Machine-learning estimates, not calculations

TaN-terminated Ta₂N (1̄21̄1) (ε-Fe2N type) covered by Pt (001) by ML-r2SCAN+rVV10 (remark: this method has passed no lab check, and failed one on pairs that react) → work of separation W_sep 5.37 J/m²
WB₂ (0001) with a hexagonal NbN (101̄1) overlayer by ML-r2SCAN+rVV10 → work of separation W_sep 4.49 J/m²
P4/mmm MnPt(110) on I4/mmm TiGa3(001) by ML-r2SCAN+rVV10 → work of separation W_sep 3.62 J/m²
I4/mmm Y2BiO2(103) on P4/mmm FeNi(001) by ML-r2SCAN+rVV10 → work of separation W_sep 1.96 J/m²